Cu4C4SSe7 (P2) / ML-HSE06 / static permittivity 7.7
ordered In0.25Al0.75As (102) (I-42m) / ML-RPBE / adsorption energy of Cl by RPBE -0.54 eV
Sb2Te3(0001) deposited on Ca4Al6O13(100) / ML-r2SCAN+rVV10 with HSE06 band edges / valence offset (film less substrate) 1.94 eV
CoGaGe2 (P3m1) / ML-r2SCAN / energy of formation 0.01 eV per atom